Within ML-r2SCAN with HSE06 band edges, Nb3In on In2AsP(001) (remark: this method failed a lab check) is found to have an n-type Schottky barrier height of -0.04 eV. Within ML-r2SCAN with HSE06 band edges, V3Rh on 3C-SiC(110) (remark: this method failed a lab check) is found to have an n-type Schottky barrier height of 0.42 eV. PdAs2 on AlGaN2(10-10) was studied in ML-r2SCAN with HSE06 band edges (remark: this method failed a lab check), where its n-type Schottky barrier height equals 1.99 eV. Within ML-r2SCAN with HSE06 band edges, NbC on c-BN(110) (remark: this method failed a lab check) is found to have an n-type Schottky barrier height of 2.90 eV. Within ML-r2SCAN with HSE06 band edges, the PdTe/GaN(0001) metal-semiconductor junction (remark: this method failed a lab check) is found to have an n-type Schottky barrier height of 0.58 eV. the TiNi/GaN(000$\bar{1}$) metal-semiconductor junction was studied in ML-r2SCAN with HSE06 band edges (remark: this method failed a lab check), where its n-type Schottky barrier height equals 0.48 eV. ScCu on GaP(001) was studied in ML-r2SCAN with HSE06 band edges (remark: this method failed a lab check), where its n-type Schottky barrier height equals 0.83 eV. Within ML-r2SCAN with HSE06 band edges, the GdSi$_{2}$/ZnO(0001) metal-semiconductor junction (remark: this method failed a lab check; 4f levels left out) is found to have an n-type Schottky barrier height of -0.70 eV. the CrPt$_{3}$/GaN(0001) metal-semiconductor junction was studied in ML-r2SCAN with HSE06 band edges (remark: this method failed a lab check), where its n-type Schottky barrier height equals 1.48 eV. Within ML-r2SCAN with HSE06 band edges, the RhSi/H-terminated diamond(110) metal-semiconductor junction (remark: this method failed a lab check) is found to have an n-type Schottky barrier height of 4.90 eV. Mo5Si3 on CdTe(110) was studied in ML-r2SCAN with HSE06 band edges (remark: this method failed a lab check), where its n-type Schottky barrier height equals 0.07 eV. Within ML-r2SCAN with HSE06 band edges, the YNi/AlGaN$_{2}$(10$\bar{1}$0) metal-semiconductor junction (remark: this method failed a lab check) is found to have an n-type Schottky barrier height of 1.81 eV. Within ML-r2SCAN with HSE06 band edges, the Ni$_{4}$B$_{3}$/InGaAs$_{2}$(110) metal-semiconductor junction (remark: this method failed a lab check) is found to have an n-type Schottky barrier height of -0.16 eV. Within ML-r2SCAN with HSE06 band edges, the Fe/SiGe(001) metal-semiconductor junction (remark: this method failed a lab check) is found to have an n-type Schottky barrier height of 0.68 eV. Y5Si3 on ZnSe(110) was studied in ML-r2SCAN with HSE06 band edges (remark: this method failed a lab check), where its n-type Schottky barrier height equals 0.36 eV. Within ML-r2SCAN with HSE06 band edges, the ScRe$_{2}$/InGaP$_{2}$(001) metal-semiconductor junction (remark: this method failed a lab check) is found to have an n-type Schottky barrier height of 0.60 eV. the Ti$_{3}$Rh$_{5}$/BP(001) metal-semiconductor junction was studied in ML-r2SCAN with HSE06 band edges (remark: this method failed a lab check), where its n-type Schottky barrier height equals 1.23 eV. the W$_{2}$B/CdSe(10$\bar{1}$0) metal-semiconductor junction was studied in ML-r2SCAN with HSE06 band edges (remark: this method failed a lab check), where its n-type Schottky barrier height equals -0.26 eV. ScAg4 on InP(001) was studied in ML-r2SCAN with HSE06 band edges (remark: this method failed a lab check), where its n-type Schottky barrier height equals 0.10 eV. Within ML-r2SCAN with HSE06 band edges, the PtSi/BAs(110) metal-semiconductor junction (remark: this method failed a lab check) is found to have an n-type Schottky barrier height of 1.55 eV. Within ML-r2SCAN with HSE06 band edges, the Pt$_{3}$Sn/3C-SiC(110) metal-semiconductor junction (remark: this method failed a lab check) is found to have an n-type Schottky barrier height of 0.61 eV. Within ML-r2SCAN with HSE06 band edges, the Ru/diamond(110) metal-semiconductor junction (remark: this method failed a lab check) is found to have an n-type Schottky barrier height of 4.31 eV. Within ML-r2SCAN with HSE06 band edges, the PtSi/diamond(111) metal-semiconductor junction (remark: this method failed a lab check) is found to have an n-type Schottky barrier height of 4.52 eV. NiP3 on AlGaN2(0001) was studied in ML-r2SCAN with HSE06 band edges (remark: this method failed a lab check), where its n-type Schottky barrier height equals 1.43 eV.